Estimates, from a fitted model

# ML-estimated phonon thermal conductivity [W/(m K)]; ML-estimated thermal conductivity [W/(m K)]; ML-estimated volume per atom [Å³]
BaGe2Sb2, 2.0, 1.95, 29.9
Rb2HgSiTe4, 0.39, 0.472, 35.6
KNa2P, 1.1, 1.68, 24.9
MnSnSb2, 1.8, 10.9, 25.6
ZrMg2Sb2, 3.1, 8.3, 23.8
F2RuS, 7.2, 6.1, 14.05
Sc0.89Bi0.5Sb11.52Os4, 1.5, 2.00, 23.0
RuGe0.1Sb2Te0.9, 1.3, 2.08, 23.9
Eu0.9312Yb0.0288Fe4Sb11.94, 1.6, 1.74, 22.5
ONi0.9Ir0.1Mn (F-43m), 7.5, 5.5, 11.50
Mo3.91Re1.09Si3, 8.0, 13.4, 14.10
Al2CuNi, 6.5, 80, 12.69
Fe4In8Yb, 2.0, 8.1, 19.54
PScTe (Immm), 4.9, 3.34, 21.8
CuIn0.44Al0.56Te2, 4.3, 2.91, 28.1
Mn5B1.4Tl1.6, 6.0, 6.0, 13.47
Nd0.85Fe4Bi0.1Sb11.9, 1.2, 1.49, 22.3
PrAl8Si3.1Au1.9, 3.5, 17.7, 18.49
FeP6Pd, 16, 9.9, 15.48
Rb2B2As3 (P21/c), 1.8, 2.71, 27.4
Pb0.81Sn0.19O, 2.1, 1.88, 19.67
cubic FeNbSn (F-43m), 6.4, 9.3, 18.26
Fe2GaNb, 16, 15.0, 13.05
MnSb2S0.15Te3.85, 0.69, 1.00, 30.2